Estimates, from a fitted model

For each compound: ML-estimated band gap [electron volts]; ML-estimated total thermal conductivity [W/(m K)]; ML-estimated polycrystalline bulk modulus [GPa]; ML-estimated ΔH_f [eV/atom]
GaInLi2Se4 | 2.81, 3.37, 39.1, -1.01
Ga2Cu0.98Ag0.02Se4 | 1.47, 2.56, 47.9, -0.63
Li2NiSe8Sn3 [Fd-3m, no. 227] | 0.74, 0.85, 46.4, -0.63
Cu0.65Zn0.35Cr2S4 [Fd-3m, no. 227] | 1.29, 3.15, 94, -0.83
FeIr3NiO8 | 0.96, 6.7, 216, -1.07
Ba5Cl6H12Hg2O10 | 4.21, 0.93, 32.4, -1.73
Ce3ErS6 | 1.26, 1.10, 78, -2.39
Gd0.6Sc1.4Se3 | 1.10, 1.28, 67, -1.94